Surrogate-model predictions for real and hypothetical materials (not first-principles results).

SiScSrON glass (21.3 at.% Si, 11.3 at.% Sc, 9.2 at.% Sr, 37.9 at.% O and 20.4 at.% N) / ML-r2SCAN meta-GGA (remark: a learned potential made the glass) / formation energy per atom (ΔEf) -2.55 eV per atom
AgPtRhO4 (space group P2/m), at 300 K / ML-r2SCAN meta-GGA / phonon thermal conductivity of the isotopically pure crystal 36 W/mK
tetragonal N4 Ta1 Th4 (210) (space group I4/m, #87) / ML-GGA-PBEsol / vacuum work function 2.56 eV
monoclinic Cs2 O4 Rh1 Tl1 (space group C2/c, #15) / ML-r2SCAN+rVV10 / G 14.2 GPa